Surrogate-model predictions

Calculations on the fcc Cu(111)/bcc Li(111) interface with ML-estimated r2SCAN+rVV10 yield a work of separation of 1.97 J/m². Calculations on the hexagonal CdS(0001)B/rhombohedral Bi2Te2Se(0001) interface with ML-estimated r2SCAN+rVV10 yield a work of separation of 0.35 J/m². With ML-estimated r2SCAN+rVV10, we obtain for Fddd TiSi2(001) on R-3m RbHoSe2(0001) (remark: this method failed a lab check: work of separation) a work of separation of 0.28 J/m². With ML-estimated r2SCAN+rVV10, we obtain for Pm-3m PrHg(111) on P63/mmc CaIn2P2(0001) (remark: this method failed a lab check: work of separation) a work of separation of 1.95 J/m². Calculations on Fd-3m ZnRh2O4(111) on Pnma SrZnO2(001) with ML-estimated r2SCAN+rVV10 yield a work of separation of 1.62 J/m². With ML-estimated r2SCAN+rVV10, we obtain for the trigonal Ge2As2Te5(0001)/cubic Cs2PtCl6(111) interface a work of separation of 0.24 J/m². With ML-estimated r2SCAN+rVV10, we obtain for the D0a TaNi3(010)/monoclinic As2S3(010) interface (remark: this method failed a lab check: work of separation) a work of separation of 2.6 J/m². With ML-estimated r2SCAN+rVV10, we obtain for the cubic NaBr(100)/cubic Rb2O(100) interface a work of separation of 0.21 J/m². With ML-estimated r2SCAN+rVV10, we obtain for the cubic Ir(111)/cubic Ta3Al2C(110) interface a work of separation of 5.48 J/m². Calculations on P6/mmm NdGa2(0001) on Fm-3m LiBr(110) with ML-estimated r2SCAN+rVV10 (remark: this method failed a lab check: work of separation) yield a work of separation of 0.74 J/m². Calculations on the cubic ScPtSb(110)/cubic SrTiO3(110) interface with ML-estimated r2SCAN+rVV10 yield a work of separation of 1.22 J/m². With ML-estimated r2SCAN+rVV10, we obtain for the δ-NbN(100)/cubic Co2MnGa(110) interface a work of separation of 2.78 J/m². With ML-estimated r2SCAN+rVV10, we obtain for the tetragonal Bi2O2Te(112)/tetragonal SnO(001) interface a work of separation of 0.34 J/m². Calculations on the cubic Pd3Sn(100)/cubic ZrRu(100) interface with ML-estimated r2SCAN+rVV10 yield a work of separation of 4.59 J/m². Calculations on the tetragonal NbTe4(111)/hexagonal TaSi2(0001) interface with ML-estimated r2SCAN+rVV10 yield a work of separation of 1.69 J/m². Calculations on P6/mmm YB2(11-20) on Pna21 ZnGeN2(010) with ML-estimated r2SCAN+rVV10 (remark: this method failed a lab check: work of separation) yield a work of separation of 2.37 J/m².